Task: estimate the ML model of a dielectric-dependent hybrid with spin–orbit coupling result for β-Al0.25Ga1.75O3/β-Al0.5In0.5GaO3 on β-Ga2O3(−201) (remark: this method failed a lab check).
Answer: valence band offset of β-Al0.25Ga1.75O3 with respect to β-Al0.5In0.5GaO3 -0.42 eV

Task: estimate the ML-r2SCAN on a learned potential's paths result for Nb migration by the vacancy mechanism in Nb2AlCo4B9 (Immm) (path: the easiest).
Answer: migration barrier E_m 3.99 eV

Q: What does ML-r2SCAN meta-GGA give for a-Si25.6Sc6.8La5.3O48.7N13.7 (remark: a learned potential made the glass)?
A: The formation energy E_f is -2.71 eV/atom.

Q: What does ML-HSE06 with spin–orbit coupling give for the InxGa1−xAs (x = 0.5)/InxAl1−xAs (x = 0.875) interface, coherently strained to (001)-oriented InP (remark: this method failed a lab check)?
A: The conduction band offset of In0.875Al0.125As with respect to In0.5Ga0.5As is -0.01 eV.

Task: estimate the ML-HSE06 hybrid DFT result for Ag on Si's site in Si7B5C7 (Cm) (remark: further charges may be stable).
Answer: (0/-1) CTL above the VBM 0.73 eV

Q: What does an ML model of a learned potential give for amorphous germanium-antimony-tellurium-sulfur (15 at.% Ge, 8 at.% Sb, 29 at.% Te and 48 at.% S)?
A: The mass per unit volume is 3.90 g/cm3.

Q: What does ML-r2SCAN meta-GGA give for amorphous Zr59Te31Ga10 oxide (remark: a learned potential made the glass)?
A: The DC dielectric constant is 19.1.

Q: What does an ML model of a dielectric-dependent hybrid with spin–orbit coupling give for the β-Al0.75In0.5Ga0.75O3/β-(AlxGa1−x)2O3 (x = 0.25) interface, coherently strained to (001)-oriented β-In0.5Ga1.5O3 (remark: this method failed a lab check)?
A: The conduction band offset of β-Al0.5Ga1.5O3 with respect to β-Al0.75In0.5Ga0.75O3 is 0.12 eV.